SrAlInO4 in P-1 | ML-r2SCAN+U | hole mass 5.1 m_e